Output of a DFT surrogate for possibly hypothetical materials:

Mg3TeO6 (R-3) by ML-r²SCAN+U => hole mass 5.8 m_e
Zr2TaAl3Mo10 (105) (Immm) by ML-r2SCAN => surface energy 2.67 J/m²
Ag7ZnF12 (11-23) (R-3) by ML-r2SCAN => adsorption energy of O by r2SCAN 3.14 eV
non-crystalline tin germanium oxide (Sn0.82Ge0.18O2) by ML-r²SCAN+rVV10 (remark: a learned potential made the glass) => Young's modulus 115 GPa
RbInMo2O8 (C2/c) by ML-r2SCAN => predicted band gap 3.84 eV
SiGe (Ge content 62.5%)/SiGe (Ge content 12.5%) heterostructure, coherently strained to (001)-oriented Si0.25Ge0.75 by ML-HSE06 + SOC (remark: this method failed a lab check) => electron barrier from the first layer into the second -0.48 eV
CuGa(SO4)2 (C2/m) by ML-HSE06 => electronic permittivity 2.66
Tl3AlSe2Te (001) (P21/m) by ML-r²SCAN+rVV10 => ionization energy 4.46 eV
Ni3AgAs3 (02-21) (R-3m) by ML-r²SCAN+rVV10 => work function 4.86 eV
Au5Sn on β-Ga2O3(100) by ML-r²SCAN with HSE06 band edges (remark: this method failed a lab check) => electron barrier 0.61 eV
Cu3POSe3 (Cm), Ir on P's site by an ML model of the study of a defect (r²SCAN, against HSE06's band edges) (remark: further charges may be stable) => defect's formation energy in mid-gap, under the growth that favours it 2.76 eV
non-crystalline Ta–As–Sb–Te–S (16 at.% Ta, 2 at.% As, 14 at.% Sb, 40 at.% Te and 28 at.% S) by ML-HSE06 (remark: a learned potential made the glass) => predicted gap without tail states 1.60 eV